Learned estimates of DFT results for possibly hypothetical materials.

crystal	symmetry	method	maximum effective transverse piezoelectric coefficient e31,f [C/m2]
I₁₀Mg₆Se₃Sn₂	P3m1, #156	ML-r2SCAN+rVV10 and r2SCAN	0.178
CaLaIn3Se7	P21	ML-r2SCAN	0.52
O₆SiSrTe	P23, #195	ML-r2SCAN	0.262
BaLa2TiO6	Pc	ML-r2SCAN and HSE06	0.61
Cd₂P₄SiSn	I-4, #82	ML-r2SCAN	0.148
thulium hafnate (Tm₂Hf₂O₇)	Cmc2₁, #36	ML-r2SCAN	1.24
BaCu₂HfS₄	P2₁, #4	ML-r2SCAN	0.318
Ac3AgHfSe7	P63	ML-r2SCAN+rVV10 and r2SCAN	0.65
NiO₄Zn₃	Pmn2₁, #31	ML-r2SCAN	1.45
Mg2SiSe4	I-42m	ML-r2SCAN	0.251
CaLaAl3S7	P21	ML-r2SCAN	0.62
AlFeSe₅Ti	Cmc2₁, #36	ML-r2SCAN+U and HSE06	0.225